Surrogate-model predictions

| formula | method | remark | result |
|---|---|---|---|
| Cmcm HfGe2(010) on R-3m Sr3V2O8(01-12) | ML-predicted r2SCAN+rVV10 | this method failed a lab check: work of separation | work of separation per unit area 1.11 J/m^2 |
| TiSb2(101) on a Hf(0001) substrate | ML-predicted r2SCAN+rVV10 | - | work of separation per unit area 3.09 J/m^2 |
| VP(10-10) on a Ti5Al2C3(0001) substrate | ML-predicted r2SCAN+rVV10 | - | work of separation per unit area 3.78 J/m^2 |
| TiSe(10-10) on a ZrC(100) substrate | ML-predicted r2SCAN+rVV10 | - | work of separation per unit area 1.53 J/m^2 |
| Fm-3m Cu(111) on C2/m TaSb2(20-1) | ML-predicted r2SCAN+rVV10 | - | work of separation per unit area 2.15 J/m^2 |
| LaTe(100) on a HfO2(010) [Pbca] substrate | ML-predicted r2SCAN+rVV10 | this method failed a lab check: work of separation | work of separation per unit area 1.34 J/m^2 |
| Pd(111)/YVO4(100) interface | ML-predicted r2SCAN+rVV10 | this method failed a lab check: a work of adhesion's change between two substrates | interface separation energy 0.93 J/m^2 |
| Cu3AsS4(010) on a GdVO4(100) substrate | ML-predicted r2SCAN+rVV10 | - | work of separation per unit area 0.72 J/m^2 |
| Zr2Si(001) on a NbTe4(100) substrate | ML-predicted r2SCAN+rVV10 | - | work of separation per unit area 2.89 J/m^2 |
| GaP(111)A on a hexagonal BN(0001) substrate | ML-predicted r2SCAN+rVV10 | - | work of separation per unit area 0.39 J/m^2 |
| ZrIr3(100) on a Tm(10-10) substrate | ML-predicted r2SCAN+rVV10 | - | work of separation per unit area 4.92 J/m^2 |
| Pb(111) on a Ti2Se(110) substrate | ML-predicted r2SCAN+rVV10 | - | work of separation per unit area 2.02 J/m^2 |
| Be(0001)/TaC(001) interface | ML-predicted r2SCAN+rVV10 | this method has passed no lab check, and failed one on pairs that react | interface separation energy 2.07 J/m^2 |
| Ag(100) on a Na2PtO2(010) substrate | ML-predicted r2SCAN+rVV10 | this method failed a lab check: work of separation | work of separation per unit area 1.12 J/m^2 |
| Cmcm NiB(010) on Fd-3m HfMo2(110) | ML-predicted r2SCAN+rVV10 | - | work of separation per unit area 4.29 J/m^2 |
| I4/mmm MoSi2(001) on P42/mnm CrO2(100) | ML-predicted r2SCAN+rVV10 | - | work of separation per unit area 2.8 J/m^2 |
| NdTe(100) on an AuSn(10-11) substrate | ML-predicted r2SCAN+rVV10 | - | work of separation per unit area 1.43 J/m^2 |
| P63/mmc CuAlO2(10-10) on Fd-3m CoCr2O4(100) | ML-predicted r2SCAN+rVV10 | - | work of separation per unit area 1.39 J/m^2 |
| FeNi3(100) on a Ti3O(10-10) substrate | ML-predicted r2SCAN+rVV10 | - | work of separation per unit area 4.72 J/m^2 |
| rhombohedral MoS2(0001) on a Ca2PI(10-14) substrate | ML-predicted r2SCAN+rVV10 | - | work of separation per unit area 0.35 J/m^2 |
| Ag2F(01-11) on a FeSi(110) substrate | ML-predicted r2SCAN+rVV10 | this method failed a lab check: work of separation | work of separation per unit area 1.92 J/m^2 |
| Cu(100) on a BeP2(11-1) substrate | ML-predicted r2SCAN+rVV10 | this method failed a lab check: work of separation | work of separation per unit area 1.91 J/m^2 |
| Hf(0001)/MoSi-terminated Mo3Si(001) interface | ML-predicted r2SCAN+rVV10 | this method has passed no lab check, and failed one on pairs that react | interface separation energy 4.2 J/m^2 |
| WC(10-10) on a ScPt(111) substrate | ML-predicted r2SCAN+rVV10 | - | work of separation per unit area 3.49 J/m^2 |
| P6/mmm LaCu2(10-11) on I41/a BaMoO4(101) | ML-predicted r2SCAN+rVV10 | this method failed a lab check: work of separation | work of separation per unit area 1.01 J/m^2 |
| NbAs(001) on a CoSn(20-21) substrate | ML-predicted r2SCAN+rVV10 | - | work of separation per unit area 3.36 J/m^2 |
| Fm-3m YH2(111) on Pm-3n Mo3Ga(111) | ML-predicted r2SCAN+rVV10 | - | work of separation per unit area 2.61 J/m^2 |
| Pm-3m ScRh3(110) on Cmcm ScGe(111) | ML-predicted r2SCAN+rVV10 | - | work of separation per unit area 3.83 J/m^2 |
| AuSn(10-11) on an In(110) substrate | ML-predicted r2SCAN+rVV10 | - | work of separation per unit area 1.39 J/m^2 |
| Cmcm CsCuO(010) on Cmc21 Si2N2O(010) | ML-predicted r2SCAN+rVV10 | - | work of separation per unit area 0.76 J/m^2 |
| Cmcm Nb2B3(010) on Im-3m Ta(110) | ML-predicted r2SCAN+rVV10 | - | work of separation per unit area 4.43 J/m^2 |
| Pd(001)/Li2O(111) interface | ML-predicted r2SCAN+rVV10 | this method failed a lab check: a work of adhesion's change between two substrates | interface separation energy 0.99 J/m^2 |